Estimates only: a machine-learned model predicted what each named method would give, and no value below is a calculation or measurement. Some random noise has been added.

For interstitial tantalum located at the Si (111)/Rh boundary (remark: an idealized interface), the segregation energy (best interface site versus semiconductor bulk, negative values favour pile-up) at the surrogate r2SCAN level of theory is -1.9 eV.
The value we adopt for the surrogate r²SCAN+rVV10 work of separation after relaxation of the Rh (111)/Al₂O₃ (0001) (corundum structure) interface with boron at a coverage of 0.38 ML (remark: this method failed a lab check: a work of adhesion's change between two substrates) is 3.0 J/m^2.
Turning to Mo on Si's site next to interstitial vanadium in diamond cubic Si (Fd-3m), the surrogate HSE06 complex binding energy for neutral pair from neutral constituents (energy released on pairing) amounts to about 2.6 eV.
As for an overlayer of Ir (111) on Ta₂C (0001) (anti-CdI2 structure) with carbon at a coverage of 1/4 ML at the buried interface (remark: this method has passed no lab check, and failed one on pairs that react), the relaxed work of separation with surrogate r²SCAN+rVV10 comes out at about 5.9 J/m^2.
For the pair binding energy (neutral pair from neutral constituents, positive means attraction) of the beryllium–hydrogen complex (BeSc–HO) in cubic Sc₂O₃, surrogate HSE06 yields 1.7 eV.
For a substitutional carbon atom at the plane of contact between Y₅Si₃ and Ge (100) (remark: an idealized interface), we find the surrogate r2SCAN energy of segregation (dopant at the optimal interface site minus dopant in the semiconductor) to be -1.3 eV.
System: the Cd/Si (111) interface with the arsenic-on-Si substitution (remark: an idealized interface); functional: surrogate r2SCAN; segregation energy (energy change on moving the dopant from inside the semiconductor to its most stable interface site): -1.0 eV.
For the interstitial trapping energy (energy before capture minus energy after, neutral charge states throughout) of the defect in diamond cubic silicon (Fd-3m) made by adding scandium at an interstitial site to a single SV defect, surrogate HSE06 yields 3.29 eV.
Question: For an interstitial cobalt atom located at the Si (100)/amorphous ScTaO₄ boundary (remark: an idealized interface; a learned potential made the glass), what is the dopant segregation energy (positive if the dopant prefers the semiconductor interior to every interface site) in surrogate r2SCAN? Answer: about 0.1 eV.
The surrogate r²SCAN+rVV10 result for the relaxed separation work (lower of the values for leaving the impurity on the film or on the substrate) of the Ag (111)/NiGe (111) (MnP structure) interface with hydrogen at 4.9 atoms per nm² (remark: this method has passed no lab check, and failed one on pairs that react) is about 1.9 J/m^2.
The surrogate HSE06 functional places the association energy (neutral pair from neutral constituents, positive = bound) for P on Mo's site next to Zr on Mo's site in 2H-MoS2 (P63/mmc) at -0.11 eV.
